* InAl3 (P63/mmc), (0001) surface: ML-r2SCAN E_surf 0.56 J/m2
* tetragonal CuAlSe₂ (110) grown on NaCl-type LiI (110), coincidence cell 2: ML-r²SCAN+rVV10 with HSE06 band edges valence band offset Ev(CuAlSe₂) − Ev(LiI) 1.15 eV
* Ag₂HgSeCl₂ (Cmc2₁, No. 36): ML-HSE06+D3 estimated band gap 2.41 eV
* Sr₂CaMg₃Cl₁₂ (Pmmm, No. 47): ML-r²SCAN+rVV10 bulk elastic modulus 38.7 GPa
* Zr3PtN2 (P63/mmc), (10-10) surface: ML-r2SCAN workfunction 3.28 eV
* scandium sesquisulfide (C2/m, No. 12): ML-r²SCAN+rVV10 bulk elastic modulus 63 GPa
* Sr₃NiRu₂O₉ (Cmcm, No. 63), temperature: 300 K: ML-r²SCAN+U isotopically pure κph 2.88 W/(m K)
* (110)-oriented RhMgCl₅ surface (P2₁2₁2₁, No. 19): ML-r2SCAN VBM depth below vacuum 7.19 eV
* Ba₂HgMgFe₂F₁₄ (C2/c, No. 15): ML-HSE06 estimated band gap 4.82 eV
* CaNiTeO₆ (P312, No. 149): ML-r²SCAN+U static relative permittivity 10.3
* Sn (I41/amd), dilute Si solute: ML-r2SCAN solution energy relative to the elemental solute 0.95 eV
* amorphous Sb92Ba8 oxynitride with 28% N: ML-r2SCAN (remark: a learned potential made the glass) static relative permittivity εr 22.6
* SiAs₄O₁₂ (Cmmm, No. 65): ML-r2SCAN static relative permittivity 13.3
* K₂RbIn₃S₃O₃ (I2₁2₁2₁, No. 24): ML-r2SCAN E_f -1.44 eV/atom
* amorphous Si10Ga6Se84: ML-HSE06 (remark: a learned potential made the glass) estimated electronic gap not counting tail states 2.18 eV
* Pb₀.₅Ba₀.₅TiO₃–NaSbO₃ heterointerface, pseudomorphic on BaTi₀.₇₅Ge₀.₂₅O₃(001): an ML model of a dielectric-dependent hybrid with spin–orbit coupling (remark: this method failed a lab check) valence band offset Ev(Ba₀.₅Pb₀.₅TiO₃) − Ev(NaSbO₃) 1.55 eV